Estimates from a network trained on simulations for real and hypothetical materials.

Task: estimate the ML-r²SCAN+rVV10 result for the TaSe2–monolayer PtSe2 interface.
Answer: unrelaxed work of separation 0.30 J/m²

Task: estimate the ML-r²SCAN+rVV10 result for the Pd(111)–monolayer Sb2Te3 interface.
Answer: unrelaxed work of separation 1.89 J/m²

Task: estimate the ML-r²SCAN+rVV10 result for the NiTe2–monolayer GaTe interface.
Answer: unrelaxed work of separation 0.25 J/m²

Q: What does ML-r²SCAN+rVV10 give for the MoSi2(110)–monolayer SnO interface?
A: The unrelaxed work of separation is 1.30 J/m².

Task: estimate the ML-r²SCAN+rVV10 result for the ZrTe2–monolayer HfS2 interface.
Answer: unrelaxed work of separation 0.23 J/m²

Q: What does ML-r²SCAN+rVV10 give for monolayer PtSe2 on As(01-12)?
A: The unrelaxed work of separation is 0.37 J/m².

Task: estimate the ML-r²SCAN+rVV10 result for monolayer SnS2 on WSi2(110).
Answer: unrelaxed work of separation 3.17 J/m²

Q: What does ML-r²SCAN+rVV10 give for the Mo(111)–monolayer PtTe2 interface?
A: The unrelaxed work of separation is 2.62 J/m².